# Properties predicted by machine learning for materials that may not exist

Lu<sub>2</sub>WO<sub>6</sub> in P2/c by ML-r²SCAN => static dielectric constant ε<sub>0</sub> 19
CuScSn<sub>2</sub>S<sub>5</sub> in Cmc2<sub>1</sub> by ML-r2SCAN+rVV10 => static dielectric constant ε<sub>0</sub> 29
MoO<sub>3</sub> in I-43m by ML-r2SCAN+U and HSE06 => static dielectric constant ε<sub>0</sub> 21
CsKSrF4 in Pnma by ML-r²SCAN => static dielectric constant ε<sub>0</sub> 7
CaZnV<sub>2</sub>O<sub>7</sub> in P2<sub>1</sub>/c by ML-r²SCAN => static dielectric constant ε<sub>0</sub> 11
C<sub>16</sub>H<sub>17</sub>BrO<sub>4</sub> in P2<sub>1</sub> by ML-r²SCAN => static dielectric constant ε<sub>0</sub> 3.8
C<sub>3</sub>H<sub>5</sub>NO<sub>2</sub>SZn in P2<sub>1</sub>2<sub>1</sub>2<sub>1</sub> by ML-r2SCAN and r2SCAN+rVV10 => static dielectric constant ε<sub>0</sub> 5.1
Ag<sub>4</sub>CdFe<sub>2</sub>SnO<sub>8</sub> in C2/m by ML-r2SCAN and HSE06 => static dielectric constant ε<sub>0</sub> 11
CsAl<sub>11</sub>O<sub>17</sub> in P6<sub>3</sub>/mmc by ML-r²SCAN => static dielectric constant ε<sub>0</sub> 8
Ca<sub>3</sub>CoScO<sub>6</sub> in R-3c by ML-r2SCAN+U and HSE06 => static dielectric constant ε<sub>0</sub> 13
YMnInTe<sub>3</sub> in Cmcm by ML-r2SCAN and r2SCAN+rVV10 => static dielectric constant ε<sub>0</sub> 24
CuWF6 in R-3 by ML-r2SCAN+U and HSE06 => static dielectric constant ε<sub>0</sub> 7